# Values estimated by a neural network for materials that may not exist

formula & space group & system & method & remark & result \\
\hline
Ga2Pd5Th & I4/mmm & - & ML-r2SCAN meta-GGA & - & bulk over shear modulus 3.01 \\
Y2GeSiN4 & Pmn21 & at T = 300 K & ML-r2SCAN meta-GGA & - & lattice thermal conductivity 7.6 W/(m K) \\
Ru2Sn2Be4Sr3 & Pmm2 & - & ML-r2SCAN meta-GGA & - & vibrational free energy (200 K) 20.0 meV/atom \\
CdMgSe2 & P-4m2 & - & ML-r2SCAN meta-GGA & - & distance to the next valence band 0.000 eV \\
MnLaF6 & P21/m & - & ML-r2SCAN+U shifted to the HSE06 gap & - & onset of direct absorption at 1 per μm 4.11 eV \\
YCa3As3 & P213 & - & ML-r2SCAN + spin-orbit coupling & - & r2SCAN gap with the coupling 1.34 eV \\
PbScF5 & Immm & - & ML-r2SCAN meta-GGA & - & cohesive energy 5.06 eV/atom \\
NbCr2/ZnTe (001) & - & - & ML-r2SCAN with HSE06 band edges & this method failed a lab check & hole barrier 0.64 eV \\